Ta₄MnSe₈ (F4̄3m, #216), selenium-on-tantalum antisite defect by ML-hybrid DFT (HSE06) (remark: further charges may be stable) → acceptor ionization energy (0/1−) 0.7 eV